Calculated results with some random noise added

* m-HfO₂, lanthanum-tantalum pair (La_Hf–Ta_Hf): approximate HSE06 hybrid DFT binding energy Eb (La_Hf⁻ + Ta_Hf⁺ → (La_Hf-Ta_Hf)⁰, positive = bound) 0.57 eV
* diamond (C), aluminum-aluminum pair (Al_C–Al_C): approximate HSE06 hybrid DFT binding energy Eb (Al_C⁰ + Al_C⁰ → (Al_C-Al_C)⁰, positive = bound) 3.09 eV